ML-DFT-r2SCAN predicts that monoclinic LaS$_{7}$Y$_{3}$Zn (No. 11) (at 300 K) has an upper cut-off frequency enclosing 50% of the integrated spectral thermal conductivity κ(ω) of 40.7 cm^-1.